Crystal  Symmetry  Method  Electron band mass [m_e]
NaSrCuF6  P312  ML-r2SCAN  32
CsKU3MnO12  R-3m  ML-r²SCAN+U  6.0
Rb18SrIn4P10  P1  ML-r²SCAN+rVV10  0.38
Cs2PuO2Cl4  P-1  ML-r²SCAN+U  26.2